A fitted model's guesses for known or invented materials

Task: estimate the ML-r2SCAN result for LaCrCo2C2 (P-4m2).
Answer: states at Fermi level 0.465 per eV per atom

Q: What does ML-r2SCAN+rVV10 give for a film of Sn(110) on LaMg₃(100)?
A: The contact potential is 1.35 eV.

Task: estimate the ML-r2SCAN result for TbYP₂Pd (Pmmn, no. 59).
Answer: interband ε2 (1 eV) 9.8

Q: What does ML-r2SCAN give for Ca4Rh5Si6 (Cmc21)?
A: The lowest plasma frequency is 1.69 eV.

Task: estimate the ML-r2SCAN result for Nb₂Fe₃Pt₄ (C2/m, no. 12).
Answer: permittivity at 633 nm (ε1) 5.6

Q: What does ML-HSE06 give for Tl₂(OH)Cl (P2₁/m, no. 11)?
A: The estimated least direct gap with spin-orbit coupling is 2.71 eV.

Task: estimate the ML-r2SCAN result for TiLi₅In (P4/mmm, no. 123).
Answer: rms Fermi velocity 3.92 ×10⁵ m/s

Q: What does ML-r2SCAN give for Y₂Ir₃Cu (Cmmm, no. 65)?
A: The permittivity at 633 nm (ε2) is 21.6.